Estimates for ideal, clean interfaces

P-62m Pt2Ge(10-10) on P-3m1 Zr5Te6(11-20)
functional: ML-r²SCAN+rVV10
work of interfacial separation: 2.59 J/m^2

ZrSi (010)/BiGaO3 (001) junction
functional: ML-r²SCAN+rVV10
remark: this method failed a lab check: work of separation
work of interfacial separation: 1.16 J/m^2

Mg(0001) on RhSi(110) (FeSi structure)
functional: ML-r²SCAN+rVV10
remark: this method has passed no lab check, and failed one on pairs that react
work of separation (WoS): 2.01 J/m^2

ZrPtGe (101)/ZrAl3 (001) junction
functional: ML-r²SCAN+rVV10
work of interfacial separation: 3.27 J/m^2

Zr (10-11)/ScS (100) junction
functional: ML-r²SCAN+rVV10
work of interfacial separation: 1.88 J/m^2

Ti2GaN (0001)/YGa2 (10-11) junction
functional: ML-r²SCAN+rVV10
work of interfacial separation: 3.36 J/m^2

Pnnm InS(010) on Cmc21 Si2N2O(110)
functional: ML-r²SCAN+rVV10
work of interfacial separation: 1.36 J/m^2

Cu3TaTe4 (110)/GaAs (110) junction
functional: ML-r²SCAN+rVV10
work of interfacial separation: 0.72 J/m^2

Ca4As2O (001)/Er2O2Se (0001) junction
functional: ML-r²SCAN+rVV10
work of interfacial separation: 0.73 J/m^2

C2/m CuAl(11-2) on Pm-3m AuZn(110)
functional: ML-r²SCAN+rVV10
work of interfacial separation: 2.43 J/m^2

hexagonal BN (0001)/KLaO2 (0001) junction
functional: ML-r²SCAN+rVV10
work of interfacial separation: 0.2 J/m^2

P21/m Ir4Si5(10-1) on C2/m Nb6C5(110)
functional: ML-r²SCAN+rVV10
work of interfacial separation: 3.51 J/m^2

MgB2 (0001)/Cs2GeF6 (111) junction
functional: ML-r²SCAN+rVV10
remark: this method failed a lab check: work of separation
work of interfacial separation: 0.27 J/m^2

Tm (10-10)/Ba2ZrS4 (001) junction
functional: ML-r²SCAN+rVV10
remark: this method failed a lab check: work of separation
work of interfacial separation: 1.32 J/m^2

Ni3N (0001)/hexagonal C (0001) junction
functional: ML-r²SCAN+rVV10
work of interfacial separation: 0.45 J/m^2

ZrMo2 (100)/BaSnF6 (10-10) junction
functional: ML-r²SCAN+rVV10
remark: this method failed a lab check: work of separation
work of interfacial separation: 2.13 J/m^2